Estimated by a model fitted to DFT

We ran ML-predicted HSE06 on the S_O substitutional defect as a nearest neighbour of Al on the In sublattice in bixbyite In2O3 and found that its equilibrium binding energy at the conduction band's bottom is 0.32 eV.
When a nearest-neighbor pair of an extra, interstitial Li atom and Cd substituting for Ga in monoclinic Ga2O3 is calculated with ML-predicted HSE06, the energy released by the reaction Cd_Ga(+1) + Li_i(+1) → Cd_Ga–Li_i(+2) is -0.03 eV.